Estimates, from a fitted model

Slide 4: La5Co3 at a glance
ML-estimated Debye temperature Θ_D: 157 K